Values estimated by a neural network for real and hypothetical materials

ML-HSE predicts that BaSrBeO₃ (P1̄) has an estimated E_gap of 5.01 eV. ML-r²SCAN gives Cu₂WO₄ (Fd3̄m) (at a temperature of 300 K) a κL (isotopically pure) of 1.23 W m⁻¹ K⁻¹. ML-r2SCAN+rVV10 predicts that the ZrN(100)–monolayer HfS₂ interface has an unrelaxed W_sep of 1.74 J/m². ML-r2SCAN and HSE06 gives Dy₂Re₂O₇ (Fd3̄m) an εs of 18.9. ML-r²SCAN predicts that the LiCuBeSnS₄(110) surface (I4̄) has a γ_surf of 0.64 J/m². ML-r²SCAN gives glassy 63.9SiO₂–14.3Y₂O₃–14.3Ta₂O₅–7.5Al₂O₃ (mol%) (remark: a learned potential made the glass) a per-atom formation energy of -3.12 eV per atom. ML-r²SCAN predicts that SmY3Si5Pd4 (I4/mmm) has a plasma frequency of 3.57 eV. ML-r²SCAN gives Gd₅Lu₃Nb₂Al₆O₂₆ (Pmn2₁) an εs of 21.8.